| Formula | Functional | Remark | Result |
|---|---|---|---|
| interface of CdSe with In0.75Ga0.25As0.875P0.125 (substrate: InP(001)) | ML-HSE06 + spin-orbit coupling | this method failed a lab check | conduction band offset of In0.75Ga0.25As0.875P0.125 with respect to CdSe -0.03 eV |
| In0.75Al0.0625Ga0.1875As0.6875P0.3125/In0.625Ga0.375As0.625Sb0.375 on InAs(001) | ML-HSE06 + spin-orbit coupling | this method failed a lab check | conduction band offset of In0.625Ga0.375As0.625Sb0.375 with respect to In0.75Al0.0625Ga0.1875As0.6875P0.3125 0.00 eV |
| GaAs0.0625Sb0.9375/In0.25Al0.125Ga0.625As0.125Sb0.875 on GaSb(110) | ML-HSE06 + spin-orbit coupling | this method failed a lab check | conduction band offset of In0.25Al0.125Ga0.625As0.125Sb0.875 with respect to GaAs0.0625Sb0.9375 0.04 eV |
| interface of In0.1875Al0.125Ga0.6875As0.125P0.875 with AlAs (substrate: Si0.0625Ge0.9375(001)) | ML-HSE06 + spin-orbit coupling | this method failed a lab check | conduction band offset of AlAs with respect to In0.1875Al0.125Ga0.6875As0.125P0.875 -0.10 eV |
| interface of AlxGa1−xAs (x = 0.6875) with InP (substrate: InP(110)) | ML-HSE06 + spin-orbit coupling | this method failed a lab check | conduction band offset of InP with respect to Al0.6875Ga0.3125As -0.39 eV |
| interface of AlxGa1−xAs (x = 0.4375) with AlxGa1−xAs (x = 0.75) (substrate: GaP(001)) | ML-HSE06 + spin-orbit coupling | this method failed a lab check | conduction band offset of Al0.75Ga0.25As with respect to Al0.4375Ga0.5625As -0.23 eV |
| interface of In0.625Al0.375As0.25P0.75 with In0.0625Al0.0625Ga0.875As (substrate: InP(001)) | ML-HSE06 + spin-orbit coupling | this method failed a lab check | conduction band offset of In0.0625Al0.0625Ga0.875As with respect to In0.625Al0.375As0.25P0.75 -0.46 eV |
| interface of InxGa1−xAs (x = 0.75) with InP (substrate: In0.375Ga0.625As(001)) | ML-HSE06 + spin-orbit coupling | this method failed a lab check | conduction band offset of InP with respect to In0.75Ga0.25As 0.42 eV |
| interface of In0.1875Al0.6875Ga0.125As with InxAl1−xAs (x = 0.625) (substrate: GaSb(001)) | ML-HSE06 + spin-orbit coupling | this method failed a lab check | conduction band offset of In0.625Al0.375As with respect to In0.1875Al0.6875Ga0.125As -0.36 eV |
| interface of In0.375Al0.4375Ga0.1875As with GaAs1−xSbx (x = 0.75) (substrate: InAs(001)) | ML-HSE06 + spin-orbit coupling | this method failed a lab check | conduction band offset of GaAs0.25Sb0.75 with respect to In0.375Al0.4375Ga0.1875As 0.11 eV |
| GaAs0.9375P0.0625/GaAs0.125P0.625Sb0.25 on GaAs(001) | ML-HSE06 + spin-orbit coupling | this method failed a lab check | conduction band offset of GaAs0.125P0.625Sb0.25 with respect to GaAs0.9375P0.0625 0.29 eV |
| Hg0.0625Zn0.9375S0.1875Se0.8125/In0.375Al0.625P on GaAs(110) | ML-HSE06 + spin-orbit coupling | this method failed a lab check | conduction band offset of In0.375Al0.625P with respect to Hg0.0625Zn0.9375S0.1875Se0.8125 0.21 eV |
| interface of In0.6875Al0.3125As0.9375Sb0.0625 with InxAl1−xSb (x = 0.375) (substrate: In0.3125Ga0.6875Sb(001)) | ML-HSE06 + spin-orbit coupling | this method failed a lab check | conduction band offset of In0.375Al0.625Sb with respect to In0.6875Al0.3125As0.9375Sb0.0625 1.14 eV |
| interface of Si1−xGex (x = 0.75) with InxGa1−xAs (x = 0.125) (substrate: InAs(001)) | ML-HSE06 + spin-orbit coupling | this method failed a lab check | conduction band offset of In0.125Ga0.875As with respect to Si0.25Ge0.75 0.02 eV |
| interface of InxGa1−xP (x = 0.5) with AlAs1−xSbx (x = 0.375) (substrate: InP(001)) | ML-HSE06 + spin-orbit coupling | this method failed a lab check | conduction band offset of AlAs0.625Sb0.375 with respect to In0.5Ga0.5P 0.34 eV |
| In0.5Ga0.5As/In0.3125Ga0.6875As on GaAs(001) | ML-HSE06 + spin-orbit coupling | this method failed a lab check | conduction band offset of In0.3125Ga0.6875As with respect to In0.5Ga0.5As 0.06 eV |